Values estimated by a neural network for known or invented materials (not simulated directly).

- In0.8125Al0.125Ga0.0625As–In0.75Ga0.25As0.8125P0.1875 heterointerface on a (001) In0.625Al0.375As substrate: ML-HSE06+SOC (remark: this method failed a lab check) valence band step from In0.75Ga0.25As0.8125P0.1875 to In0.8125Al0.125Ga0.0625As 0.0 eV
- Al0.375Ga0.625As/Al0.3125Ga0.6875As0.25P0.75 on GaAs(001): ML-HSE06+SOC (remark: this method failed a lab check) valence band step from Al0.3125Ga0.6875As0.25P0.75 to Al0.375Ga0.625As 0.2 eV
- AlSb0.5As0.5–In0.4375Al0.1875Ga0.375As heterointerface on a (110) InP substrate: ML-HSE06+SOC (remark: this method failed a lab check) valence band step from In0.4375Al0.1875Ga0.375As to AlAs0.5Sb0.5 0.1 eV
- In0.25Al0.3125Ga0.4375As0.6875Sb0.3125/AlAs0.4375Sb0.5625 on GaP(110): ML-HSE06+SOC (remark: this method failed a lab check) valence band step from AlAs0.4375Sb0.5625 to In0.25Al0.3125Ga0.4375As0.6875Sb0.3125 0.2 eV